# Estimates from a network trained on simulations for known or invented materials

ML-r2SCAN+D4 run on Fe2Sn2Te3Pt2 [No. 166] finished: shear modulus = 23.6 GPa
ML-r2SCAN+rVV10 run on PtPbO4 [No. 12] finished: shear modulus = 37.1 GPa
ML-r²SCAN run on Fr2K2Mg3In6S8 [P1] finished: shear modulus = 8.6 GPa
ML-r2SCAN+U run on Ba4MnGa2Fe4O14 [P-6] finished: shear modulus = 46.1 GPa